Machine-learning estimates, not calculations

Crystal & Symmetry & Case & Method & Remark & Result \\
\hline
zircon, ZrSiO4 & - & Ag on the Zr sublattice and Nb substituting for Zr side by side & estimated HSE06 & shallow levels aren't counted & transition level above valence band (-3/-4) 6.43 eV \\
hafnon, HfSiO4 & - & Na at a Hf site paired with Te on the O site & ML-predicted HSE06 & shallow levels aren't counted & transition level above valence band (-2/-3) 3.28 eV \\
α-quartz SiO2 & - & 1NN complex of Br at a site normally held by O with one Mg atom in place of a host Si atom & surrogate HSE06 & shallow levels aren't counted & transition level above valence band (-1/-3) 7.57 eV \\
In0.5Ga0.5As, with In and Ga in alternate (001) planes (the real alloy is mostly random) & - & one Na atom in place of a host In atom with B at a site normally held by Ga as its nearest neighbour & estimated HSE06 & shallow levels aren't counted & thermodynamic -1/-2 level above the valence band 0.27 eV \\
β-Si3N4 & P63/m & substitutional Ca on the Si sublattice next to interstitial Na & ML-HSE06 & shallow levels aren't counted & location of ε(0/-1) above the valence band edge 1.28 eV \\
wurtzite AlN & - & Ba_Al-Li_Al complex & surrogate HSE06 & shallow levels aren't counted & thermodynamic 0/-1 level above the valence band 1.84 eV \\
zinc-blende ZnS & F-43m & Re occupying one Zn site next to H at an interstitial site & ML-HSE06 & shallow levels aren't counted & +1/0 level relative to the VBM 1.53 eV \\
β-Ga2O3 & - & Fe_Ga-Hf_Ga pair & ML-HSE06 & shallow levels aren't counted & transition level above valence band (+1/0) 3.24 eV \\
sapphire (Al2O3) & - & C on O's site next to Nb on Al's site & ML-predicted HSE06 & shallow levels aren't counted & energy of the -1/-2 transition above the valence band top 6.34 eV \\
monoclinic HfO2 & P21/c & F on O's site next to Si on O's site & estimated HSE06 & shallow levels aren't counted & transition level for -1/-3 relative to the VBM 5.65 eV \\
crystalline InGaZnO4, with Ga and Zn ordered in rows & - & In vacancy next to a vacancy on the In sublattice & estimated HSE06 & shallow levels aren't counted & ε(-5/-6) − E_V 2.46 eV \\
Hf0.5Zr0.5O2 in hafnia's polar orthorhombic form, with Hf and Zr in alternate (001) planes & - & Zn_Hf substitution beside a La_Hf substitution & estimated HSE06 & shallow levels aren't counted & ε(-1/-3) referenced to the valence band edge 1.6 eV \\
4H-SiC & - & 1NN complex of interstitial H with substitutional Sc on the Si site & surrogate HSE06 & shallow levels aren't counted & location of ε(0/-2) above the valence band edge 2.62 eV \\
orthorhombic Si2N2O & - & Co atom at an interstitial site beside a V_Si vacancy & ML-HSE06 & shallow levels aren't counted & transition level for -1/-2 relative to the VBM 3.35 eV \\
zinc-blende GaAs & - & complex of the Ge_Ga substitutional defect and C at a site normally held by Ga at nearest-neighbour separation & ML-estimated HSE06 & shallow levels aren't counted & +2/0 ionization level above the VBM 0.97 eV \\
zinc-blende InP & - & boron substituting for indium paired with a Ga_P substitution & ML-predicted HSE06 & shallow levels aren't counted & transition level above valence band (0/-1) 0.92 eV \\
bixbyite In2O3 & - & As on O's site next to I on O's site & estimated HSE06 & shallow levels aren't counted & +6/+4 ionization level above the VBM 0.81 eV \\
rhombohedral perovskite LaAlO3 & - & Ca occupying one La site paired with a single C atom replacing O at nearest-neighbour distance & ML-predicted HSE06 & shallow levels aren't counted & +1/-1 ionization level above the VBM 2.93 eV \\
quartz-type GeO2 & - & Be_Ge substitution paired with Ti in place of one Ge atom & estimated HSE06 & shallow levels aren't counted & location of ε(0/-1) above the valence band edge 2.44 eV \\
wurtzite GaN & - & Li_Ga-Re_Ga complex & surrogate HSE06 & shallow levels aren't counted & 0/-1 level, VBM-referenced 2.51 eV \\
fluorite CeO2 & - & Fe-on-Ce substitution as a nearest neighbour of the Cl-on-O substitution & ML-HSE06 & shallow levels aren't counted & -1/-2 level relative to the VBM 3.25 eV \\
monoclinic ZrO2 & - & O interstitial beside Be at a Zr site & ML-HSE06 & shallow levels aren't counted & transition level above valence band (0/-2) 1.92 eV \\
C-type Y2O3 & - & Zr-on-Y substitution and a single P atom replacing Y on neighbouring sites & ML-estimated HSE06 & shallow levels aren't counted & transition level above valence band (+1/-1) 4.44 eV \\
bixbyite Sc2O3 & - & La_Sc-Y_Sc pair & ML-predicted HSE06 & shallow levels aren't counted & E(0/-2) − E_VBM 5.57 eV \\
diamond cubic Si & Fd-3m & B_Si-Ga_Si pair & ML-estimated HSE06 & shallow levels aren't counted & 0/-1 ionization level above the VBM 0.21 eV \\
zinc-blende GaP & - & complex of Zr at a site normally held by Ga and Al at a site normally held by Ga at nearest-neighbour separation & estimated HSE06 & shallow levels aren't counted & E(+1/0) − E_VBM 1.81 eV \\
bulk hexagonal BN & - & interstitial Be next to interstitial Cr & estimated HSE06 & shallow levels aren't counted & transition level for +3/+2 relative to the VBM 1.55 eV \\
diamond (C) & - & Be replacing a C atom paired with an extra, interstitial Li atom & ML-estimated HSE06 & shallow levels aren't counted & transition level above valence band (+1/0) 0.37 eV \\
hexagonal La2O3 & - & C on the O sublattice and a single F atom replacing O side by side & estimated HSE06 & shallow levels aren't counted & +1/0 level relative to the VBM 2.98 eV \\
rutile SnO2 & P42/mnm & C_Sn-Zn_Sn pair & estimated HSE06 & shallow levels aren't counted & position of the 0/-1 level above the VBM 1.23 eV \\
bulk 2H-MoS2 & - & nearest-neighbor pair of substitutional N on the S sublattice and a Mg atom occupying a Mo site & surrogate HSE06 & shallow levels aren't counted & -2/-3 thermodynamic level (from VBM) 1.19 eV \\